Estimated by a model fitted to DFT

According to estimated HSE06, a complex of Be at an Al site and a Mn atom at an interstitial site in alpha-Al2O3 (space group R-3c) (remark: shallow levels aren't counted) has a E(-1/-2) − E_VBM of 7.68 eV.

According to ML-estimated HSE06, Be in an interstitial position adjacent to vanadium in an interstitial position in α-quartz SiO$_{2}$ has an association energy (neutral pair from neutral constituents, > 0 is attractive) of 0.91 eV.

According to ML-HSE06, the C_Ga substitutional defect with the Li_i defect as its nearest neighbour in wurtzite GaN (remark: shallow levels aren't counted) has a location of ε(+2/+1) above the valence band edge of 2.86 eV.

According to ML-predicted HSE06, a nearest-neighbor pair of S on the C site and Mg on the C site in zinc-blende SiC has a binding energy associated with Mg_C(-1) + S_C(+2) → Mg_C–S_C(+1) of 1.06 eV.

At the ML-HSE06 level, Pd at a Si site beside substitutional Be on the Si sublattice in silicon (remark: shallow levels aren't counted) shows a transition level for -1/-2 relative to the VBM of 1.09 eV.

According to ML-predicted HSE06, the N_i defect as a nearest neighbour of F on the O sublattice in wurtzite ZnO (space group P63mc) has a binding energy (positive if they attract) (F_O(+1) + N_i(+1) → F_O–N_i(+2)) of -0.52 eV.

At the estimated r2SCAN level, Te migration by the interstitial mechanism in HfO2 (space group Pca21) (polar orthorhombic, charge +6) shows an energy barrier for diffusion (excluding formation) of 2.85 eV.

According to ML-HSE06, Se substituting for O paired with Ti substituting for Ga in beta-Ga2O3 (space group C2/m) (remark: shallow levels aren't counted) has an energy of the +1/0 transition below the conduction band bottom of 0.72 eV.

At the estimated r2SCAN level, Se on O moving with a neighbouring V_O in the 0 charge state in GeO2 (space group P3121) (α-quartz) shows an energy barrier for diffusion (excluding formation) of 3.66 eV.

At the ML-estimated HSE06 level, C substituting for Hf paired with Ta in place of one Hf atom in HfZrO4 (space group Pc) (an ordered alloy) (remark: shallow levels aren't counted) shows a +1/-1 thermodynamic level (from VBM) of 4.2 eV.

According to estimated r2SCAN, Al interstitial in charge state +1 in InP (space group F-43m) (zinc-blende) has a migration barrier of 1.25 eV.

According to estimated HSE06, an extra, interstitial sodium atom beside a La_B substitution in hexagonal BN (remark: shallow levels aren't counted) has a 0/-1 ionization level above the VBM of 5.02 eV.

At the ML-HSE06 level, Ge on Al's site next to Ta on Al's site in w-AlN shows a reaction energy gain for Ge_Al(+1) + Ta_Al(0) → Ge_Al–Ta_Al(+1) of 0.39 eV.